Machine-learning estimates, not calculations

Zr(0001) on NaF(110) (rock salt structure) by ML-r2SCAN+rVV10 (remark: this method failed a lab check: a work of adhesion's change between two substrates) -> separation work 1 J m-2
tetragonal YSi₂(103) on an orthorhombic K₂PtS₂(011) substrate by ML-r2SCAN+rVV10 (remark: this method failed a lab check: work of separation) -> ideal work of separation (W_sep) 0.4 J m-2
cubic SrTl(110) on a tetragonal Pt₃Ge(101) substrate by ML-r2SCAN+rVV10 -> ideal work of separation (W_sep) 2.4 J m-2
orthorhombic TlF₃(010) on a zircon-type HfSiO₄(110) substrate by ML-r2SCAN+rVV10 -> ideal work of separation (W_sep) 1.3 J m-2